The (041) surface of La3Rh (Cmcm) was studied in ML-DFT (r2SCAN), where its DFT-r2SCAN NH3 adsorption energy equals -0.81 eV. Within ML-DFT (r2SCAN), the SrTi8NbGa26AlSe5(103) surface (I4mm, tetragonal) is found to have an adsorption energy E_ads of H at the r2SCAN level of -0.42 eV. Within an ML model of the study of adsorption in HSE06+D4 (starting from r²SCAN's structures), the V5Zn2C3(10-14) surface (R-3m, rhombohedral) is found to have an adsorption energy ΔE_H calculated with HSE06+D4 of -1.17 eV. Within ML-RPBE, the (10-10) surface of ZrAl2V (P321) is found to have a RPBE Ead(OH) of -1.53 eV. the CoNiGe(210) surface (Pnma, orthorhombic) was studied in ML-DFT (r2SCAN), where its adsorption energy E_ads of F at the r2SCAN level equals -0.50 eV. The (010) surface of Zn12ScZrTi4O7P11 (Pc) was studied in an ML model of the study of adsorption in HSE06 (starting from r²SCAN's structures), where its E_ads of H2O (HSE06) equals -0.97 eV. the CaPt2Au4(112) surface (I4/mmm, tetragonal) was studied in an ML model of the study of adsorption in HSE06+D4 (starting from r²SCAN's structures), where its adsorption energy ΔE_O calculated with HSE06+D4 equals 1.16 eV. The (02-21) surface of MgRh3O6 (R3) was studied in ML-RPBE, where its DFT (RPBE) adsorption energy for H* equals -1.06 eV.